Properties predicted by machine learning (not calculations)

ML-r²SCAN with HSE06 band edges predicts that ScPd on AlGaN2(000-1) (remark: this method failed a lab check) has a barrier height Φ_Bn of 1.52 eV.

ML-r²SCAN+rVV10 with HSE06 band edges gives tetragonal Sn(100) deposited on orthorhombic PbBr₂(001) (remark: this method failed a lab check) a barrier height Φ_Bn of 0.98 eV.

ML-DFT-r2SCAN gives Ga₂Ge₂Nd₂O [I4/mmm] an E_form of -1.22 eV atom⁻¹.

ML-DD-RSH-CAM predicts that an interstitial hydrogen atom in GeSb₂Te₄ (GST124) [R3m] (remark: further charges may be stable) has a (0/+) CTL above the VBM of 0.25 eV.

ML-r²SCAN+rVV10 predicts that Pt(111) deposited on Fe2P-type Pd₂Si(0001) (remark: this method failed a lab check) has a work of separation W_sep of 3.54 J/m2.

ML-r²SCAN+rVV10 gives Br₆InKSr [P3̄1c] an E_form of -1.67 eV atom⁻¹.

ML-r²SCAN+rVV10 with HSE06 band edges predicts that hafnium on the zinc site in MoO₆TeZn [P2₁2₁2] (at the allowed chemical potentials that minimize its formation energy) (remark: further charges may be stable) has a formation energy (E_F = E_g/2) of 0.29 eV.

ML-DFT-r2SCAN gives Ga₃K₂Li₁₅Mg₉Te₂₂ [P1̄] a high-frequency dielectric constant of 5.05.

ML-DFT-r2SCAN predicts that CdHgS₂ [P4̄m2] has a static relative permittivity of 15.5.

ML-r²SCAN+rVV10 gives the (11-20) surface of CsRb3 [P63/mmc] an electron work function of 2.12 eV.

ML-DFT-HSE06 predicts that Al₂HfNi₂Pd₂Zr [P4̄m2] has an estimated bandgap of 0.00 eV.

ML-r²SCAN with HSE06 band edges gives a MoNi₄/AlN(0001) Schottky junction (remark: this method failed a lab check) a barrier height Φ_Bn of 2.83 eV.